Surrogate-model predictions

diamond cubic Si, Mn–Cl complex (Mn_i–Cl_i) / surrogate HSE06 hybrid DFT (remark: shallow levels aren't counted) / charge-state transition level (+2/+1) referenced to the VBM 0.51 eV
monoclinic ZrO2, interstitial vanadium diffusion, 5+ charge state / ML-predicted r2SCAN meta-GGA / migration barrier 2.01 eV
tungstenite (WS2) (space group P6_3/mmc), Zn–Ge complex (Zn_W–Ge_W) / estimated HSE06 hybrid DFT / pair binding energy for Ge_W[-1] + Zn_W[-1] -> (Ge_W-Zn_W)[-2] (> 0 is attractive) 0.07 eV
2H-AlN, S–Mn complex (S_N–Mn_Al) / ML-predicted HSE06 hybrid DFT (remark: shallow levels aren't counted) / charge-state transition level (+1/0) referenced to the VBM 1.79 eV
4H-SiC, interstitial vanadium diffusion, 2+ charge state / estimated HSE06 hybrid DFT / migration barrier 2.93 eV
monoclinic Ga2O3, Te–C complex (Te_O–C_O) / estimated HSE06 hybrid DFT (remark: shallow levels aren't counted) / charge-state transition level (0/-2) referenced to the VBM 4.12 eV
beta-Si3N4 (space group P63/m), As on Si's site next to Be on Si's site / ML-predicted HSE06 hybrid DFT / pair binding energy for p-type limit, EF = Ev (> 0 is attractive) 0.33 eV
monoclinic HfO2, Mo–In complex (Mo_Hf–In_Hf) / ML-predicted HSE06 hybrid DFT / pair binding energy for neutral pair from neutral constituents (> 0 is attractive) 2.98 eV
rock-salt MgO, Ti–La complex (Ti_Mg–La_Mg) / estimated HSE06 hybrid DFT / pair binding energy for n-type limit, EF = Ec (> 0 is attractive) 0.46 eV
corundum (Al2O3), Ni–Y complex (Ni_i–Y_Al) / estimated HSE06 hybrid DFT (remark: shallow levels aren't counted) / charge-state transition level (+3/+2) referenced to the VBM 0.85 eV
zinc-blende ZnS, Cu–Be complex (Cu_i–Be_i) / surrogate HSE06 hybrid DFT / pair binding energy for n-type limit, EF = Ec (> 0 is attractive) 0.6 eV
SiO2 (space group P3221), Sb migration by the interstitial mechanism, α-quartz, charge +1 / ML-estimated r2SCAN meta-GGA / migration barrier 0.49 eV
rutile GeO2, Zn–C complex (Zn_Ge–C_O) / ML-HSE06 hybrid DFT (remark: shallow levels aren't counted) / charge-state transition level (-2/-3) referenced to the VBM 3.56 eV
zinc-blende GaAs, Si–In complex (Si_As–In_Ga) / ML-predicted HSE06 hybrid DFT / pair binding energy for In_Ga[0] + Si_As[-1] -> (In_Ga-Si_As)[-1] (> 0 is attractive) -0.04 eV
zinc-blende InP, Al_i diffusion, 1+ charge state / estimated r2SCAN meta-GGA / migration barrier 1.28 eV
wurtzite GaN, O–N complex (O_N–N_Ga) / ML-predicted HSE06 hybrid DFT / pair binding energy for N_Ga[+1] + O_N[+1] -> (N_Ga-O_N)[+2] (> 0 is attractive) 0.3 eV